Estimates, from a fitted model

For each compound: ML-estimated IP [electron volts]; ML-estimated bulk modulus [GPa]; ML-estimated Young's modulus [GPa]
H₅PbCSe₂Br₃: 6.36, 13.7, 15.8
CsK1.75Na0.25Sb: 2.04, 14.9, 17.7
CH₅As₂SnBr₃: 6.05, 11.1, 14.4
GaP₀.₈Sb₀.₂: 5.55, 80, 120
ordered SnSe₀.₅S₀.₅: 4.91, 36.6, 48.8
BaAgSF: 5.04, 56, 71
EuBr (europium bromide): 3.93, 25.4, 33.9
BrO (Aea2): 7.85, 8.8, 13.9